Crystal, Symmetry, Method, Longitudinal wave velocity [km/s]
ordered Hf₀.₅Ti₀.₅Si, "P4/mmm, tetragonal", ML-r2SCAN, 6.10